Machine-learning estimates, not calculations

{"compound": "Ta(110) on LaInO3(100) (orthorhombic perovskite structure)", "method": "ML-r²SCAN+rVV10", "remark": "this method failed a lab check: a work of adhesion's change between two substrates", "ideal work of separation [J/m²]": 3.19}